Learned estimates of DFT results for real and hypothetical materials (not calculations)

BaSrHfIrF12 (P-6c2) was studied in ML-r2SCAN, where its ε∞ equals 2.55.

Sr3CuNb2O9 (C2/m) was studied in ML-r2SCAN and HSE06, where its ε∞ equals 4.36.

BaSb(SeO3)2Cl (Cmc21) was studied in ML-r2SCAN, where its ε∞ equals 3.64.

Within ML-HSE06, Hf(TeO3)2 (R-3) is found to have an ε∞ of 3.58.

Within ML-HSE06, Sc3AuO6 (Cmc21) is found to have an ε∞ of 4.93.

Within ML-HSE06, Na4Pt3O8 (R-3m) is found to have an ε∞ of 4.33.

CsPO2F2 (Pnma) was studied in ML-HSE06, where its ε∞ equals 2.04.

SrZn13Te14 (P3) was studied in ML-r2SCAN, where its ion-clamped dielectric constant (r²SCAN) equals 7.64.